{"formula": "4H-SiC–a-GaO0.6N0.6 interface", "xc": "ML-r2SCAN with hybrid band edges", "remark": "a learned potential made the glass; this method failed a lab check", "electron barrier [eV]": -1.21}
{"formula": "amorphous La33Bi31Ba28Nb8 oxide", "xc": "ML-r2SCAN+rVV10", "remark": "a learned potential made the glass", "Young's modulus [GPa]": 45.0}
{"formula": "P42/nmc Nb4O5(100) on P-3m1 CaI2(0001)", "xc": "ML-r2SCAN+rVV10 with HSE06 band edges", "remark": "this method failed a lab check", "electron barrier [eV]": 0.83}
{"formula": "cubic beryllium sulfide (110) deposited on rhombohedral gallium oxide (10-11)", "xc": "ML-r2SCAN+rVV10 with HSE06 band edges", "valence offset (film less substrate) [eV]": 2.36}